Estimates from a network trained on simulations:

Q: What does ML-r²SCAN give for Ag2 F6 Hf1 in #14?
A: The strongest infrared line's intensity is 414 km/mol.

Task: estimate the ML-r²SCAN result for B2 Cl1 La1 O4 in #2.
Answer: strongest infrared line's intensity 2293 km/mol

Q: What does ML-r2SCAN+U and HSE06 give for Ba2 Cr3 Ho2 Nb1 O14 in #15?
A: The strongest infrared line's intensity is 3563 km/mol.

Q: What does ML-r²SCAN give for N2 O2 Sr1 Ti2 in #4?
A: The strongest infrared line's intensity is 2314 km/mol.

Q: What does ML-r²SCAN give for AgAuF6 in P312?
A: The strongest infrared line's intensity is 548 km/mol.

Q: What does ML-r2SCAN+rVV10 and r2SCAN give for Ca9 Ga2 In4 P12 in #223?
A: The strongest infrared line's intensity is 4224 km/mol.

Task: estimate the ML-r2SCAN+rVV10 and r2SCAN result for Al1 Bi1 Cl6 in #2.
Answer: strongest infrared line's intensity 448 km/mol

Q: What does ML-r²SCAN give for LiAlSnS4 in Imma?
A: The strongest infrared line's intensity is 842 km/mol.